Estimated by a model fitted to DFT

| Compound | Theory | Remark | Ideal work of separation [J m-2] |
|---|---|---|---|
| hexagonal SrAg$_{5}$(0001) on tetragonal Ti$_{5}$Te$_{4}$(100) | estimated r2SCAN+rVV10 | - | 0.82 |
| monoclinic CuAl(001) on cubic PtAl(111) | estimated r2SCAN+rVV10 | - | 3.48 |
| Ce(001) on a Ta-terminated ε-TaN-type TaN(0001) substrate | estimated r2SCAN+rVV10 | this method has passed no lab check, and failed one on pairs that react | 4.1 |
| hexagonal MoC(10$\bar{1}$0) on hexagonal VB$_{2}$(10$\bar{1}$1) | estimated r2SCAN+rVV10 | - | 4.07 |
| hexagonal AlN(10$\bar{1}$0) on cubic GeTe(100) | estimated r2SCAN+rVV10 | - | 1.14 |
| rhombohedral Zr$_{3}$O(0001) on trigonal Ti$_{2}$O(0001) | estimated r2SCAN+rVV10 | - | 4.22 |
| antiperovskite Ti$_{3}$InN(100) on orthorhombic BaAg$_{2}$(011) | estimated r2SCAN+rVV10 | - | 1.34 |
| F-43m ScPtSb(110) on Pa-3 ZnSe2(110) | estimated r2SCAN+rVV10 | - | 1.59 |